{"formula": "Zn0.875Mg0.125O/In0.0625Al0.6875Ga0.25N heterostructure, pseudomorphic on AlN(10−10)", "xc": "ML-HSE06 + spin-orbit coupling", "remark": "this method failed a lab check", "hole barrier from the first layer into the second [eV]": 0.4}
{"formula": "(113) tetragonal InCo5Ga2 surface", "sg": "#123", "xc": "ML-r2SCAN", "surface energy [J/m2]": 1.6}
{"formula": "Ga (010)/Al2O3 (100) (β-gallia type) stack", "xc": "ML-r2SCAN+rVV10", "remark": "this method failed a lab check", "work of separation [J/m²]": 0.3}
{"formula": "Cu (111) covered by NdPdBi (110), lattice match 3", "xc": "ML-r2SCAN+rVV10", "remark": "this method failed a lab check", "work of separation [J/m²]": 2.2}
{"formula": "PtIn2 (111)/YOF (0001)", "xc": "ML-r2SCAN+rVV10 with HSE06 band edges", "remark": "this method failed a lab check", "electron barrier [eV]": 2.7}
{"formula": "GaSb0.25As0.75/AlAs heterostructure, pseudomorphic on In0.375Ga0.625As(001)", "xc": "ML-HSE06 + spin-orbit coupling", "remark": "this method failed a lab check", "electron barrier from the first layer into the second [eV]": 0.2}
{"formula": "orthorhombic YMg4Ge2", "sg": "#55", "xc": "ML-r2SCAN", "formation energy [eV/atom]": -0.4}
{"formula": "CuAl2", "sg": "I4/mmm", "case": "Al and Cu on each other's sites, charge: 0", "xc": "ML-r2SCAN", "energy to exchange two nearby atoms [eV]": 1.0}
{"formula": "Pr6Re4S15O5", "sg": "Imm2", "xc": "ML-r2SCAN+rVV10", "mean lattice thermal conductivity with one isotope of each element at 300 K by the Boltzmann equation in r2SCAN [W/(m K)]": 1.7}
{"formula": "trigonal EuSc2CrH6SO12", "sg": "#163", "xc": "ML-PBEsol+U", "remark": "without LO-TO splitting", "highest zone-center phonon frequency [cm-1]": 3493}
{"formula": "LaBO3", "sg": "Pnma", "xc": "ML-r2SCAN, quasi-harmonic to first order", "mean linear thermal expansion at 300 K by r2SCAN [10⁻⁶/K]": 11}
{"formula": "cubic Ra2InTaO6", "sg": "#225", "case": "In and Ta on each other's sites, charge: 0", "xc": "ML-r2SCAN", "energy to exchange two nearby atoms [eV]": 1.1}
{"formula": "IrMnO3", "sg": "R-3", "case": "(01-12) surface, from the bulk band edges", "xc": "ML-HSE06", "ionization energy [eV]": 5.4}
{"formula": "Cu6Sn5 (110)/AlP (110)", "xc": "ML-r2SCAN+rVV10 with HSE06 band edges", "remark": "this method failed a lab check", "electron barrier [eV]": 0.8}
{"formula": "TaS2 (0001)/HgCdO2 (11-1)", "xc": "ML-r2SCAN+rVV10 with HSE06 band edges", "remark": "this method failed a lab check", "electron barrier [eV]": 1.1}
{"formula": "orthorhombic Li2MgFeO4", "sg": "#31", "xc": "ML-HSE06", "electronic permittivity": 3.7}
{"formula": "Nb–Al–B–O glass (15.3 at.% Nb, 9.8 at.% Al, 8.8 at.% B and 66.1 at.% O)", "xc": "ML-r2SCAN+rVV10", "remark": "a learned potential made the glass", "Young's modulus [GPa]": 74}
{"formula": "cubic cadmium monosulfide", "sg": "#225", "case": "H_{i}, in the growth that favours it most", "xc": "ML-r2SCAN with HSE06 band edges", "remark": "further charges may be stable", "formation energy with Fermi level in mid gap [eV]": 0.8}
{"formula": "CdSe/Mg0.3125Cd0.6875Se heterostructure, pseudomorphic on ZnTe(001)", "xc": "ML-HSE06 + spin-orbit coupling", "remark": "this method failed a lab check", "hole barrier from the first layer into the second [eV]": 0.2}
{"formula": "Ti6MnGe", "sg": "Pmma", "case": "(201) surface", "xc": "ML-r2SCAN", "adsorption energy of H by r2SCAN [eV]": -1.3}
{"formula": "Ba0.5Pb0.5Ti0.75Ge0.25O3/AgTaO3 heterostructure, pseudomorphic on BiScO3(001)", "xc": "an ML model of a dielectric-dependent hybrid + spin-orbit coupling", "remark": "this method failed a lab check", "electron barrier from the first layer into the second [eV]": 0.4}
{"formula": "MnIr (112)/Tb2O2Te (101), lattice match 2", "xc": "ML-r2SCAN+rVV10 with HSE06 band edges", "remark": "this method failed a lab check; 4f levels left out", "electron barrier [eV]": 0.7}
{"formula": "amorphous Ta89Hf9Si2 oxide", "xc": "ML-r2SCAN+rVV10", "remark": "a learned potential made the glass", "density [g/cm³]": 7.5}
{"formula": "RbH (110) on cubic LaAlO3 (110)", "xc": "ML-r2SCAN+rVV10 with HSE06 band edges", "valence offset (film less substrate) [eV]": 1.1}
{"formula": "amorphous Sb10Ge7Si4Se79", "xc": "an ML model of a learned potential", "density [g/cm³]": 4.3}
{"formula": "(010) monoclinic Zn3Te2Se surface", "sg": "#9", "case": "from the bulk band edges", "xc": "ML-HSE06", "ionization energy [eV]": 5.8}
{"formula": "YScO3/NaSbO3 heterostructure, pseudomorphic on NdGaO3(001)", "xc": "an ML model of a dielectric-dependent hybrid + spin-orbit coupling", "remark": "this method failed a lab check", "hole barrier from the first layer into the second [eV]": 0.9}
{"formula": "GeSbSe glass (atomic ratio Ge:Sb:Se = 8:33:59)", "xc": "ML-r2SCAN+rVV10", "remark": "a learned potential made the glass", "formation energy [eV/atom]": -0.2}
{"formula": "trigonal AgTaMoO6", "sg": "#163", "xc": "ML-r2SCAN", "mean electron effective mass [m_e]": 1.7}
{"formula": "Co2Si deposited on Si (001), with interfacial Pd", "xc": "ML-r2SCAN with HSE06 band edges", "remark": "this method failed a lab check", "electron barrier [eV]": 0.7}
{"formula": "trigonal Tb8Hg", "sg": "#164", "xc": "ML-r2SCAN", "remark": "4f levels left out", "predicted band gap [eV]": 0.0}
{"formula": "(101) tetragonal PbGeO4 surface", "sg": "#141", "case": "from the bulk band edges", "xc": "ML-r2SCAN", "ionization energy [eV]": 7.4}